Estimated by a model fitted to DFT

| crystal | method | W_sep [J m-2] |
|---|---|---|
| BaI2(100) covered by InPO4(011) | estimated r²SCAN+rVV10 | 1.14 |
| Im-3m Mo(110) on Pbcn V2C(010) | estimated r²SCAN+rVV10 | 5.04 |
| KH(100) covered by ZnCr2O4(110) | estimated r²SCAN+rVV10 | 1.09 |
| Ni3P(110) covered by cubic TaN(100) | estimated r²SCAN+rVV10 | 2.65 |
| LuPd(100) covered by Hf2Ge(211) | estimated r²SCAN+rVV10 | 3.09 |
| Pm-3n Nb3Pt(100) on P6/mmm YB2(10-11) | estimated r²SCAN+rVV10 | 3.62 |
| ScB2(11-20) covered by Cr(111) | estimated r²SCAN+rVV10 | 4.09 |
| Fd-3m Ge(110) on P41212 SiO2(100) | estimated r²SCAN+rVV10 | 1.95 |